# ML estimates for known or invented materials

When Rh(001) on NiSi(111) (MnP structure) is calculated with ML-r2SCAN+rVV10 (remark: this method failed a lab check), the W_sep is 4.79 J/m2.
We ran ML-r2SCAN+rVV10 on Cu(111) on Zr-ended CaZrO3(010) (orthorhombic perovskite type) (remark: this method failed a lab check) and found that its W_sep is 1.18 J/m2.
When Os(0001) on LaAlO3(10−10) (rhombohedral perovskite type) is calculated with ML-r2SCAN+rVV10 (remark: this method failed a lab check), the W_sep is 1.12 J/m2.
We ran ML-r2SCAN+rVV10 on Nb(110) on MgF2(100) (rutile type) (remark: this method failed a lab check) and found that its W_sep is 0.68 J/m2.
When Cu(001) on V2C(110) (ζ-Fe2N type) is calculated with ML-r2SCAN+rVV10 (remark: this method failed a lab check), the W_sep is 3.55 J/m2.
We ran ML-r2SCAN+rVV10 on K(110) on Hf-ended SrHfO3(010) (orthorhombic perovskite structure) (remark: this method failed a lab check) and found that its W_sep is 0.71 J/m2.
We ran ML-r2SCAN+rVV10 on Pt(001) on N-ended Ta2N(11−21) (ε-Fe2N structure) (remark: this method failed a lab check) and found that its W_sep is 3.49 J/m2.
We ran ML-r2SCAN+rVV10 on Al3Sc(111) on NiSi(111) (MnP type) (remark: this method failed a lab check) and found that its W_sep is 2.74 J/m2.